Predictions of a model fitted to DFT for known or invented materials (not first-principles results)

When the (001) surface plane of tetragonal LaMoRhGe2 in I-4m2 is calculated with ML-r2SCAN meta-GGA, the surface energy per unit area is 1.30 J/m².
We ran ML-r2SCAN+rVV10 with HSE06 band edges on Fm-3m Pt(110) on I41/amd TbPO4(100) (remark: this method failed a lab check; 4f levels left out) and found that its n-SBH is 4.31 eV.
When tetragonal SrCr2O4 in I4/mmm is calculated with ML-r2SCAN meta-GGA, the estimated band gap is 1.60 eV.
We ran ML-r2SCAN+rVV10 on Tl2BeF4(100) covered by TiSb2(101) (remark: this method failed a lab check) and found that its work of separation is 0.60 J/m².
We ran ML-r2SCAN meta-GGA on orthorhombic NaBiSiO4 in Pnma and found that its static εr is 13.6.
We ran ML-r2SCAN meta-GGA on the Ni(Ir) alloy at 550 K and found that its intergranular segregation free energy is -0.21 eV.
We ran ML-r2SCAN+rVV10 on the (211) surface of Na4CoTeO6 in P2/c and found that its surface energy per unit area is 0.99 J/m².
We ran ML-r2SCAN+rVV10 on orthorhombic Ca2PtAs3 in Fmmm and found that its free-carrier plasma frequency is 3.28 eV.
When tetragonal La3Si4 in I4/mmm is calculated with ML-r2SCAN meta-GGA, the compression modulus is 74 GPa.
When CuAl2 in contact with In2AsP(110) is calculated with ML-r2SCAN with HSE06 band edges (remark: this method failed a lab check), the n-SBH is -0.14 eV.
When Li5WSbSe8 in C2 is calculated with ML-HSE06 hybrid DFT, the estimated band gap is 1.86 eV.
We ran an ML model of a dielectric-dependent hybrid with spin–orbit coupling on KTa0.5Sb0.5O3/BaZr0.75Sn0.25O3, coherently strained to (001)-oriented SrHfO3 (remark: this method failed a lab check) and found that its CBM of BaZr0.75Sn0.25O3 relative to KTa0.5Sb0.5O3 is 1.29 eV.